Estimated by a model fitted to DFT

crystal  theory  remark  work of separation [J/m²]
P6222 NbGe2(0001) on P4/mmm TiAl(101)  surrogate r²SCAN+rVV10  -  3.9
Ir₂P(100) (Fm3̄m) with a CaAg(111) (Cmcm) overlayer  surrogate r²SCAN+rVV10  -  3.2
CsICl₂(011̄2) (R3̄m) with a TiB₂(0001) (P6/mmm) overlayer  surrogate r²SCAN+rVV10  this method failed a lab check: work of separation  3.1
CaO(100) (Fm3̄m) with a MgSb₂O₆(001) (P4₂/mnm) overlayer  surrogate r²SCAN+rVV10  -  1.8
P-3m1 Co2AlSi2(0001) on P63/mmc Zr(10-11)  surrogate r²SCAN+rVV10  -  4.3
AgMg(110)/SrMoO₄(112)  surrogate r²SCAN+rVV10  this method failed a lab check: a work of adhesion's change between two substrates  0.7
PbSb₂O₆(101̄2) (P3̄1m) with a SrMoO₄(001) (I4₁/a) overlayer  surrogate r²SCAN+rVV10  -  0.9
RbHoO₂(101̄1) (R3̄m) with a Ta₂GaC(0001) (P6₃/mmc) overlayer  surrogate r²SCAN+rVV10  this method failed a lab check: work of separation  0.8
TmIn₃(110) (Pm3̄m) with a LiPd(0001) (P6̄m2) overlayer  surrogate r²SCAN+rVV10  -  2.5
Fe(110) on CaF2(110) (fluorite structure)  surrogate r²SCAN+rVV10  this method failed a lab check: a work of adhesion's change between two substrates  0.6
CuPd(110)/OsO₂(101)  surrogate r²SCAN+rVV10  this method has passed no lab check, and failed one on pairs that react  2
I-42d CuBSe2(101) on P42/nmc HfO2(101)  surrogate r²SCAN+rVV10  -  0.7
HfSe₂(0001) (P3̄m1) with a ZnS(111)B (F4̄3m) overlayer  surrogate r²SCAN+rVV10  -  0.3
NbTe₄(100) (P4/mcc) with a ScNi₂(110) (Fd3̄m) overlayer  surrogate r²SCAN+rVV10  -  2.2
YF₃(010) (Pnma) with a NiAs(101̄0) (P6₃/mmc) overlayer  surrogate r²SCAN+rVV10  this method failed a lab check: work of separation  0.3
MgPd(110) (Pm3̄m) with a Ni₃Si(100) (Pm3̄m) overlayer  surrogate r²SCAN+rVV10  -  3.4
Cu₃PSe₄(010) (Pmn2₁) with a Pt₃Ge₂(001) (Pnma) overlayer  surrogate r²SCAN+rVV10  this method failed a lab check: work of separation  0.8
ZrNi₃(101̄1) (P6₃/mmc) with a Zr₂Se(010) (Pnnm) overlayer  surrogate r²SCAN+rVV10  -  4.1
LuNiSb(110) (F4̄3m) with a PbS(110) (Fm3̄m) overlayer  surrogate r²SCAN+rVV10  -  2.1
Pm-3m NdZn(110) on P63mc MgTe(11-20)  surrogate r²SCAN+rVV10  this method failed a lab check: work of separation  1
LuMg(111) (Pm3̄m) with a Nb₂GaC(0001) (P6₃/mmc) overlayer  surrogate r²SCAN+rVV10  -  3.2
Ni(001)/Pd₂Si(101̄1)  surrogate r²SCAN+rVV10  this method has passed no lab check, and failed one on pairs that react  3.5
P-3m1 PtS2(0001) on I-42d AgAlTe2(101)  surrogate r²SCAN+rVV10  -  0.3
RbHoSe₂(0001) (R3̄m) with an YVO₄(100) (I4₁/amd) overlayer  surrogate r²SCAN+rVV10  -  0.3
PbTe(100) (Fm3̄m) with a Cr(100) (Im3̄m) overlayer  surrogate r²SCAN+rVV10  this method failed a lab check: work of separation  1.6
SiGe(110) (F4̄3m) with a VRh₃(100) (Pm3̄m) overlayer  surrogate r²SCAN+rVV10  this method failed a lab check: work of separation  4.1
ZnTe(110) (F4̄3m) with a Ti₂GaC(101̄0) (P6₃/mmc) overlayer  surrogate r²SCAN+rVV10  this method failed a lab check: work of separation  0.8
Re(0001)/RuO₂(110)  surrogate r²SCAN+rVV10  this method has passed no lab check, and failed one on pairs that react  3.2
R-3m Ti8C5(0001) on P63/mmc AlTi4N3(0001)  surrogate r²SCAN+rVV10  -  6
Pm-3m SrTl(110) on Fm-3m GeTe(100)  surrogate r²SCAN+rVV10  this method failed a lab check: work of separation  1.1
ZrB₁₂(111) (Fm3̄m) with a Cu₃Au(111) (Pm3̄m) overlayer  surrogate r²SCAN+rVV10  -  3.8
Fm-3m Ni(110) on Pmmn Cu3Al(001)  surrogate r²SCAN+rVV10  -  4